Approximate values from a learned model for materials that may not exist

With ML-HSE, we obtain for InAsS (space group P21/c) an electronic contribution to the dielectric constant of 9. Calculations on the junction between PbZr<sub>0.75</sub>Sn<sub>0.25</sub>O<sub>3</sub> and BaZrO<sub>3</sub>, coherently strained to (001)-oriented KTa<sub>0.25</sub>Nb<sub>0.75</sub>O<sub>3</sub> with an ML model of a dielectric-dependent hybrid + SOC (remark: this method failed a lab check) yield a valence-band edge of PbZr<sub>0.75</sub>Sn<sub>0.25</sub>O<sub>3</sub> above that of BaZrO<sub>3</sub> of 1.0 eV.